gadolinium fluoride (GdF3) (P-3c1), Gd self-interstitial (Gd(i)) by ML-r2SCAN with HSE06 band edges (remark: further charges may be stable) → (0/1-) acceptor level below the conduction band 1.44 eV
CaMgBe4P4 (I-4m2), P on Be's site by ML-r2SCAN+rVV10 with HSE06 band edges (remark: further charges may be stable) → (0/1-) acceptor level below the conduction band 0.39 eV
ordered WSe0.5S1.5 (Pm), S vacancy defect (Vac(S)) by ML-HSE (remark: further charges may be stable) → (0/1-) acceptor level below the conduction band 0.45 eV
low-barium disilicate, Al replacing Si (Al(Si)) by ML-r2SCAN with HSE06 band edges (remark: further charges may be stable) → (0/1-) acceptor level below the conduction band 4.99 eV
RbK2HoAs2O8 (P-3m1), O self-interstitial (O(i)) by ML-r2SCAN with HSE06 band edges (remark: further charges may be stable; 4f levels left out) → (0/1-) acceptor level below the conduction band 2.79 eV
InScS3 (Cmc21), In vacancy defect (Vac(In)) by ML-r2SCAN with HSE06 band edges (remark: further charges may be stable) → (0/1-) acceptor level below the conduction band 1.80 eV
sphalerite zinc telluride, Ni replacing Zn (Ni(Zn)) by ML-HSE (remark: further charges may be stable) → (0/1-) acceptor level below the conduction band 1.18 eV
K2HgSiS4 (Pmn21), Al on Si's site by ML-r2SCAN with HSE06 band edges (remark: further charges may be stable) → (0/1-) acceptor level below the conduction band 2.05 eV